Machine-learning estimates, not calculations

α-Al2O3, complex of Si at the O position and La at the Al position; surrogate HSE06; binding energy (positive if they attract) (La_Al(0) + Si_O(+6) → La_Al–Si_O(+6)) 2.15 eV
m-HfO2, complex of Sn at the Hf position and Cu at the Hf position; ML-predicted HSE06; binding energy (positive if they attract) (between neutral defects) 0.22 eV